Surrogate-model predictions (not calculations):

ML-r²SCAN with HSE06 band edges gives AlGaN2 (000-1) contacted by Sm (remark: this method failed a lab check; 4f levels left out) a Schottky barrier Φ_n of 1.79 eV.